{"formula": "amorphous In₂O₃-SnO₂-WO₃ (33.3 mol% WO₃ and 23.5 mol% In₂O₃, balance SnO₂)", "xc": "ML-r²SCAN+rVV10", "remark": "a learned potential made the glass", "mass density ρm [g/cm3]": 6.73}
{"formula": "Ba₄Si₂Te₅Se₃", "sg": "#1", "xc": "ML-r²SCAN", "bulk modulus B0 [GPa]": 26.4}
{"formula": "Cu", "sg": "#141", "case": "Mo in dilute solid solution", "xc": "ML-r²SCAN", "ΔH_sol (elemental solute reference) [eV]": 1.97}
{"formula": "CsSn₂Nb₃O₁₀", "sg": "#26", "case": "Cs on the Nb site", "xc": "ML-r²SCAN with HSE06 band edges", "remark": "further charges may be stable", "(+/0) charge transition level above the VBM [eV]": 0.49}
{"formula": "Ta12Si9O8", "sg": "R-3c", "xc": "ML-r²SCAN", "ρ(300 K) [μΩ cm]": 104}
{"formula": "BaSrCaZn₂N₂", "sg": "#160", "xc": "ML-PBEsol", "ρ(300 K) [μΩ cm]": 44.5}
{"formula": "CdSe (0001) contacted by LaSi₂", "xc": "ML-r²SCAN with HSE06 band edges", "remark": "this method failed a lab check", "ΦBn [eV]": -0.55}
{"formula": "amorphous Ga₁₄Lu₇₅Te₁₁", "xc": "ML-r²SCAN+rVV10", "remark": "a learned potential made the glass", "formation energy E_f [eV/atom]": -0.48}
{"formula": "Sc3Zn15Ni4Ge5", "sg": "Immm", "xc": "ML-PBEsol", "ρ(300 K) [μΩ cm]": 36.9}
{"formula": "interface of AlₓGa₁₋ₓSb (x = 0.875) with GaSb, pseudomorphic on In₀.₆₂₅Al₀.₃₇₅As(001)", "xc": "ML-HSE06 + spin-orbit coupling", "remark": "this method failed a lab check", "valence band offset ΔEv (positive if lower in GaSb) [eV]": -0.40}
{"formula": "(101)-oriented ScMg₈Cd₄ surface", "sg": "#139", "xc": "ML-r²SCAN", "surface energy per unit area [J m⁻²]": 0.81}
{"formula": "Ir (111)/Hf-terminated SrHfO₃ (010) (orthorhombic perovskite type) interface", "xc": "ML-r²SCAN+rVV10 with HSE06 band edges", "ΦBn [eV]": 3.07}
{"formula": "Zr5CuTl3", "sg": "P63/mcm", "xc": "ML-r²SCAN", "unscreened plasma frequency [eV]": 2.65}
{"formula": "Y₂SnMnO₆", "sg": "#14", "xc": "ML-HSE06", "high-frequency dielectric constant ε∞": 3.99}
{"formula": "amorphous In86Ge7Si7 oxide", "xc": "ML-r²SCAN+rVV10", "remark": "a learned potential made the glass", "mass density ρm [g/cm3]": 6.44}
{"formula": "LiAlGe₂As₄", "sg": "#75", "xc": "ML-r²SCAN", "lattice contribution to the thermal conductivity at 300 K (directional average, single isotope per element, r2SCAN + BTE) [W/m·K]": 16.1}